Machine-learning estimates, not calculations

* HfZrO4 (space group Pc), complex of a La_Zr substitution and a missing hafnium atom, an ordered alloy: ML-estimated HSE06 binding energy, neutral complex from neutral partners 1.36 eV
* wurtzite GaN, O on N's site next to interstitial C: ML-HSE06 binding energy when E_F lies at the valence band's top -1.36 eV
* monoclinic HfO2, complex of C at an interstitial site and one B atom in place of a host Hf atom at nearest-neighbour separation: ML-HSE06 equilibrium binding energy at the host's own trapped hole's level 2.18 eV
* monoclinic ZrO2 (space group P21/c), P substituting for Zr next to Ti on the Zr site: ML-predicted HSE06 binding energy of the complex formed via P_Zr(-3) + Ti_Zr(-1) → P_Zr–Ti_Zr(-4) -0.14 eV
* theta-Al2O3, complex of Cu at an Al site and a Si atom occupying an Al site: surrogate HSE06 binding energy of the pair in charge state 0 0.68 eV
* α-SnO, boron at a tin site paired with antimony in place of one tin atom: ML-predicted HSE06 binding energy at E_F = the valence band's top 0 eV
* silicon, 1NN complex of the H interstitial with an extra Ni atom between lattice sites: ML-estimated HSE06 binding energy of the neutral pair 0.45 eV
* zinc-blende SiGe (space group F-43m), Sb on Si's site next to Se on Ge's site, an ordered alloy: ML-predicted HSE06 binding energy when E_F lies at mid-gap 0.31 eV
* zinc-blende GaAs, nearest-neighbour configuration of a single K interstitial and one O atom in place of a host As atom: surrogate HSE06 binding energy (positive if they attract) (between neutral defects) 1.35 eV
* 3C-SiC, substitutional O on the Si sublattice beside substitutional Ge on the Si sublattice: estimated HSE06 reaction energy gain for Ge_Si(0) + O_Si(0) → Ge_Si–O_Si(0) 0.2 eV
* InGaZnO4 (space group P2/m), Ga_O-La_Zn complex, an ordered alloy: estimated HSE06 binding energy, neutral complex from neutral partners 1.31 eV
* wurtzite BeO, Cd_Be-Zn_Be pair: estimated HSE06 charge-neutral pair binding energy -0.02 eV